These calculated values have been blurred a little, so none is exact

Q: What does approximate HSE06 give for the C_Ga-Va_N complex in hexagonal gallium nitride (remark: C_Ga–v_N can rearrange into a lower defect)?
A: The association energy for neutral pair from neutral constituents (isolated defects minus complex) is 2.05 eV.

Q: What does approximate HSE06 give for the S_O-N_i complex in monoclinic hafnia (remark: S_O–N_i(+3) can rearrange into a lower defect; S_O–N_i can rearrange into a lower defect; N_i can rearrange into a lower defect; a level of S_O–N_i may be missing)?
A: The association energy for (S_O-N_i) (q = +3) from S_O (q = +2) + N_i (q = +1) (isolated defects minus complex) is 0.89 eV.

Task: estimate the approximate HSE06 result for Sn on Ge's site next to Sn on Ge's site in diamond-cubic Ge (space group Fd-3m).
Answer: association energy for (Sn_Ge-Sn_Ge) (q = 0) from Sn_Ge (q = 0) + Sn_Ge (q = 0) (isolated defects minus complex) -0.06 eV

Task: estimate the approximate HSE06 result for the Sb_Ge-H_i complex in rutile germania.
Answer: association energy for (Sb_Ge-H_i) (q = +2) from Sb_Ge (q = +1) + H_i (q = +1) (isolated defects minus complex) -0.56 eV

Task: estimate the approximate HSE06 result for the Si_Al-Va_Al complex in α-aluminum oxide (remark: Si_Al–v_Al can rearrange into a lower defect; v_Al can rearrange into a lower defect).
Answer: association energy for (Si_Al-Va_Al) (q = +1) from Si_Al (q = +1) + Va_Al (q = 0) (isolated defects minus complex) 0.76 eV

Q: What does approximate HSE06 give for the Al_Zr-Y_Hf complex in monoclinic ordered Hf0.5Zr0.5O2 (space group Pc) (ordered arrangement of the alloy atoms)?
A: The association energy for (Al_Zr-Y_Hf) (q = 0) from Al_Zr (q = 0) + Y_Hf (q = 0) (isolated defects minus complex) is 1.19 eV.

Q: What does approximate HSE06 give for the Be_C-Si_C complex in cubic carbon (space group Fd-3m)?
A: The association energy for neutral pair from neutral constituents (isolated defects minus complex) is 2.79 eV.

Q: What does approximate HSE06 give for the Al_Si-Si_C complex in 4H-silicon carbide?
A: The association energy for EF at midgap (isolated defects minus complex) is -0.6 eV.

Q: What does approximate HSE06 give for the Se_Si-Te_Si complex in diamond cubic silicon (space group Fd-3m)?
A: The association energy for (Se_Si-Te_Si) (q = +1) from Se_Si (q = 0) + Te_Si (q = +1) (isolated defects minus complex) is 1.37 eV.

Task: estimate the approximate HSE06 result for the Ca_Ga-Va_Ga complex in monoclinic gallium(III) oxide (remark: Ca_Ga–v_Ga(0) can rearrange into a lower defect; Ca_Ga–v_Ga can rearrange into a lower defect; v_Ga(+1) can rearrange into a lower defect; the host may rearrange around v_Ga(+1); v_Ga can rearrange into a lower defect).
Answer: association energy for (Ca_Ga-Va_Ga) (q = 0) from Ca_Ga (q = -1) + Va_Ga (q = +1) (isolated defects minus complex) 1.42 eV

Task: estimate the approximate HSE06 result for the Y_Sn-H_i complex in α-tin monoxide (space group P4/nmm).
Answer: association energy for neutral pair from neutral constituents (isolated defects minus complex) 1.95 eV

Task: estimate the approximate HSE06 result for the Ge_Si-O_N complex in β-silicon nitride (remark: the host may rearrange around O_N(-1)).
Answer: association energy for (Ge_Si-O_N) (q = -1) from Ge_Si (q = 0) + O_N (q = -1) (isolated defects minus complex) 2.5 eV